Ba2SnAs4 (I-42d), (101) surface by ML-r2SCAN+rVV10 → ionization potential 3.56 eV
Rh16Ga4Y9La6 (P4/mbm), La vacancy migration, path: the easiest by ML-r2SCAN on a learned potential's paths → migration barrier 1.11 eV
Si0.72Ta0.28O1.583N0.371 glass by an ML model of a learned potential → density 3.86 g/cm³
Fe17Sc17B40C26 glass by ML-DFT-r2SCAN (remark: a learned potential made the glass) → formation energy -0.14 eV/atom
CsF (P63mc) by ML-HSEsol → estimated band gap 7.36 eV
Bi2Pd9Sb (P4/mmm) by ML-DFT-r2SCAN → energy of formation -0.25 eV per atom
amorphous Al38Co37Y25 oxide by ML-r2SCAN with HSE06's shift (remark: a learned potential made the glass; this method failed a lab check) → estimated Tauc gap 4.15 eV
amorphous Cu51Bi49 oxide by ML-r2SCAN+rVV10 (remark: a learned potential made the glass) → formation energy -1.14 eV/atom
amorphous Mo67Te33 oxide by ML-r2SCAN+rVV10 (remark: a learned potential made the glass) → formation energy -1.92 eV/atom
Y2BaS4 (Pnma), (001) face, from the bulk band edges by ML-DFT-r2SCAN → ionization potential 5.82 eV
AmLiK2Cl6 (P21) by ML-r2SCAN+rVV10 → hole mass 14.1 m_e
BiOF (bismuth oxyfluoride) (P3m1) by ML-r2SCAN+rVV10 → hole mass 2.18 m_e
YAgBaSe3 (P21/m), substitutional K impurity at the Ba site by ML-DFT-HSE06 (remark: further charges may be stable) → transition level above valence band (+1/0) 0.01 eV
C8H6AgF6N4Sb (Fdd2) by ML-DFT-HSE06 → estimated band gap 3.14 eV
Li2CuNiO4 (I41/a), (101) surface, from the bulk band edges by ML-DFT-HSE06 → ionization potential 6.13 eV
orthorhombic Si2N2O (110)/orthorhombic TiP2S6 (110) by ML-r2SCAN+rVV10 with HSE06 band edges → valence offset (film less substrate) -0.37 eV